Machine-learning estimates, not calculations

MgS(100) [Fm-3m]/V2Se9(110) [C2/c] stack
functional: ML-r²SCAN+rVV10
work of separation W_sep: 0.2 J/m²

PdHg(110) [P4/mmm]/Si(110) [Fd-3m] stack
functional: ML-r²SCAN+rVV10
remark: this method failed a lab check: work of separation
work of separation W_sep: 2.2 J/m²